At the ML-HSE06 level, Mn2CrB2O9 in Pbcm shows a heat of formation of -2.1 eV/atom.
At the ML-r²SCAN level, the (100) face of PtIrSiP7 in #4 shows a valence band maximum below the vacuum level of 5.5 eV.
According to ML-DD-r2SCANH with spin-orbit coupling, CdZn2O3 in Imm2 has a predicted band gap of 2.1 eV.
According to ML-r2SCAN+rVV10, SrLa3Te4 in Pm-3m has a bulk modulus of 55 GPa.
According to ML-r2SCAN+rVV10 with HSE06 band edges, P4/mmm CuAu(001) on Pnma Sr2Sn(001) (remark: this method failed a lab check) has a Φ_Bn of 0.4 eV.
At the ML-r2SCANh level, MnC4N6 in #61 shows a static dielectric constant ε_0 of 4.4.
At the ML-r²SCAN level, the (331) face of Li2Al3Si in #227 shows a surface energy γ of 0.7 J m-2.
At the ML-r²SCAN level, the a-SiO2/a-HfO2 heterostructure with a ternary oxide interlayer of 75 cation% Ga and 25 cation% Sm (remark: a learned potential made the glass; this method failed a lab check; the HfO2 is largely crystalline) shows a ΔV_th of -0.08 V.
At the ML-r²SCAN level, GaRe on amorphous HfO2 (remark: a learned potential made the glass) shows an unrelaxed work of adhesion of 0.9 J m-2.
At the ML-r²SCAN level, glassy Si0.85Sc0.15O1.216N0.473 (remark: a learned potential made the glass) shows a formation energy per atom of -2.4 eV/atom.
At the ML-r²SCAN level, the neutral point defect Vac_Pd in MnPd9Al2 in #123 (Pd-rich) shows an E_f of 1.3 eV.
At the ML model of a dielectric-dependent hybrid with spin–orbit coupling level, SrZrO3/SrTi0.75Ge0.25O3 on SrSnO3(001) (remark: this method failed a lab check) shows a band offset VBM(SrZrO3) − VBM(SrTi0.75Ge0.25O3) of -0.8 eV.